| Formula | Space group | Case | Theory | Remark | Result |
|---|---|---|---|---|---|
| monolayer BiOBr on Pt(110) | - | - | ML-r²SCAN+rVV10 with HSE06 band edges | this method failed a lab check | n-type Schottky barrier height -0.2 eV |
| Sb(0001)/GaSe monolayer junction | - | - | ML-r²SCAN+rVV10 | - | W_ad (unrelaxed) 0.2 J/m2 |
| Na3InP2 | P21/c | magnesium incorporated on the indium sublattice (MgIn) | ML-HSE06 | further charges may be stable | (+1/0) defect level above the top of the valence band 0.1 eV |
| Cu4ZrSe4 | P-43m | - | ML-r2SCAN | - | direction-averaged coefficient of linear thermal expansion (CLTE) at room temperature 14 ppm/K |